According to ML-r²SCAN, Ag3CuS3 (P21/m, #11) has an estimated band gap of 0.00 eV. At the ML-GW (G0W0@r2SCAN) level, MgScReN4 (Imma, #74) shows an estimated band gap of 2.64 eV. At the ML-r²SCAN level, the (100) surface of GaSn4Ir4F3 (P2) shows a work function of 5.06 eV. At the ML-r²SCAN level, Y2GaSiI2 (P3m1, #156) shows an estimated band gap of 0.00 eV. According to ML-r²SCAN, YZr2Zn2 (Cmcm) has a plasma frequency of 2.62 eV. According to ML-HSE06, a V_{O} (q = 0) center in ScBO3 (P21, #4) (O-rich) has a formation energy of 6.16 eV. According to ML-r²SCAN, the Ni2In3/Ge(001) interface has an interface energy of 0.84 J/m². At the ML-r2SCAN+rVV10 level, a-Al41Se37Te22 (remark: a learned potential made the glass) shows a density of 4.15 g/cm³.